{"formula": "crystalline Si3TaN4/a-ZrO2 gate stack", "xc": "ML-r²SCAN", "remark": "a learned potential made the glass; this method failed a lab check", "effective work function [eV]": 3.88}
{"formula": "melt-quenched amorphous Te52As37Se11", "xc": "ML-r²SCAN+rVV10", "remark": "a learned potential made the glass", "Young's modulus [GPa]": 18.5}
{"formula": "GeS", "sg": "P4/ncc, tetragonal", "xc": "ML-r²SCAN+rVV10", "shear modulus [GPa]": 23.8}
{"formula": "ZnGa2S4", "sg": "I-4, tetragonal", "case": "chromium at the zinc position", "xc": "ML-HSE", "remark": "further charges may be stable", "transition level above valence band (+1/0) [eV]": 0.96}
{"formula": "Si4Pt", "sg": "I4/m", "xc": "ML-GGA-PBEsol", "phonon-limited resistivity at 300 K [μΩ cm]": 25.5}
{"formula": "film of HgI2 (001) [P42/nmc] on ScNbO4 (010) [P2/c]", "xc": "ML-r²SCAN+rVV10 with HSE06 band edges", "valence offset (film less substrate) [eV]": 1.54}
{"formula": "Ca2LaZn6", "sg": "P6/mmm", "case": "(10-13) surface", "xc": "ML-r²SCAN", "work function [eV]": 3.21}
{"formula": "post-perovskite CaPtO3", "xc": "ML-r²SCAN", "hole mass [m_e]": 2.52}
{"formula": "melt-quenched amorphous ZnO-SiO2-SnO2-WO3 (molar ratio 51:20:17:12)", "xc": "ML-r²SCAN with HSE06's shift", "remark": "a learned potential made the glass; this method failed a lab check", "estimated Tauc gap [eV]": 3.72}
{"formula": "Mg8Zn12Cu21Ni14Pt5", "sg": "Cm, monoclinic", "xc": "ML-r²SCAN", "estimated band gap [eV]": 0.00}
{"formula": "melt-quenched amorphous S20Se40Si40", "xc": "ML-r²SCAN+rVV10", "remark": "a learned potential made the glass", "Young's modulus [GPa]": 18.6}
{"formula": "CrYSb", "sg": "P4/nmm", "case": "neutral Cr vacancy, Cr-rich", "xc": "ML-r²SCAN", "formation energy [eV]": 0.31}
{"formula": "amorphous Si10Hf61Se29", "xc": "ML-r²SCAN with HSE06's shift", "remark": "a learned potential made the glass; this method failed a lab check", "estimated Tauc gap [eV]": 2.70}
{"formula": "Sr2VN3(101) slab", "sg": "Cmce, orthorhombic", "case": "from the bulk band edges", "xc": "ML-HSE", "ionization energy [eV]": 3.45}
{"formula": "amorphous Zr57Ge25Mo18 oxide", "xc": "ML-r²SCAN+rVV10", "remark": "a learned potential made the glass", "density [g/cm³]": 5.12}
{"formula": "Hf2Zr4Ir9Rh9", "sg": "P-31m", "xc": "ML-r²SCAN", "shear modulus [GPa]": 135}
{"formula": "melt-quenched amorphous Al0.89Si0.11O1.44N0.08", "xc": "ML-r²SCAN+rVV10", "remark": "a learned potential made the glass", "Young's modulus [GPa]": 157}
{"formula": "melt-quenched amorphous Fe45P27B15Co13", "xc": "ML-r²SCAN", "remark": "a learned potential made the glass", "formation energy [eV/atom]": -0.12}
{"formula": "La6Y3AsP2S6", "sg": "R3m, rhombohedral", "xc": "ML-r²SCAN", "estimated band gap [eV]": 0.00}
{"formula": "Li3MnAsO6", "sg": "C2, monoclinic", "xc": "ML-PBEsol+U", "electronic permittivity": 4.74}
{"formula": "melt-quenched amorphous S72Al17As11", "xc": "an ML model of a learned potential", "density [g/cm³]": 2.33}
{"formula": "Ca2Cd3Se5", "sg": "I-4m2, tetragonal", "case": "strontium at the calcium position", "xc": "ML-HSE", "remark": "further charges may be stable", "transition level above valence band (+1/0) [eV]": 0.02}
{"formula": "fcc Rh", "case": "scandium dissolved at low concentration", "xc": "ML-r²SCAN", "heat of solution from its element [eV]": -2.36}
{"formula": "melt-quenched amorphous Te47As37Ge14Se2", "xc": "ML-r²SCAN+rVV10", "remark": "a learned potential made the glass", "Young's modulus [GPa]": 21.0}
{"formula": "La2Mg2Zn5In5Ir2", "sg": "Immm, orthorhombic", "xc": "ML-r²SCAN", "estimated band gap [eV]": 0.00}
{"formula": "P-3m1 Nd2O2S(0001) on P-3m1 HfSe2(0001)", "xc": "ML-r²SCAN+rVV10 with HSE06 band edges", "remark": "4f levels left out", "valence offset (film less substrate) [eV]": 0.09}
{"formula": "In0.0625Al0.5Ga0.4375As0.875P0.125/In0.0625Al0.9375As0.5P0.5 heterojunction, coherently strained to (001)-oriented In0.6875Al0.3125P", "xc": "ML-HSE06+SOC", "remark": "this method failed a lab check", "hole barrier from the first layer into the second [eV]": 0.35}
{"formula": "Ba7Sn12B12", "sg": "R-3m, rhombohedral", "case": "single B ↔ Sn site swap, charge: 0", "xc": "ML-r²SCAN", "energy to exchange two nearby atoms [eV]": 2.88}
{"formula": "GaAs0.5P0.5/Si0.6875Ge0.3125 heterojunction, coherently strained to (110)-oriented Ge", "xc": "ML-HSE06+SOC", "remark": "this method failed a lab check", "electron barrier from the first layer into the second [eV]": -0.42}
{"formula": "Hg0.125Cd0.875Se/In0.8125Al0.1875As0.125P0.5625Sb0.3125 heterojunction, coherently strained to (001)-oriented In0.125Al0.875Sb", "xc": "ML-HSE06+SOC", "remark": "this method failed a lab check", "electron barrier from the first layer into the second [eV]": 0.38}
{"formula": "F3Pd2Sb4", "sg": "Ccc2, orthorhombic", "xc": "ML-r²SCAN+rVV10", "formation energy [eV/atom]": -1.17}
{"formula": "Si4Ge2CS14", "sg": "C2/c", "case": "at 300 K", "xc": "ML-r²SCAN+rVV10", "isotopically pure lattice thermal conductivity [W/(m K)]": 1.95}